A fitted model's guesses for real and hypothetical materials (not first-principles results).

When triclinic ZrGe8Si3Se24 in #1 is calculated with ML-r2SCAN+rVV10, the elastic shear modulus is 14.9 GPa.